Estimates for ideal, clean interfaces

cubic NbO (100) covered by cubic NbN (100) was studied in ML-r²SCAN+rVV10, where its interface separation energy equals 4.2 J m-2.
Within ML-r²SCAN+rVV10, cubic CdTe (110) covered by cubic Pt (110) (remark: this method failed a lab check: work of separation) is found to have an interface separation energy of 2.04 J m-2.
tetragonal NbRu (101) covered by orthorhombic W2C (111) was studied in ML-r²SCAN+rVV10, where its interface separation energy equals 4.79 J m-2.
Within ML-r²SCAN+rVV10, cubic LiBr (100) covered by orthorhombic ScGe2 (010) (remark: this method failed a lab check: work of separation) is found to have an interface separation energy of 0.93 J m-2.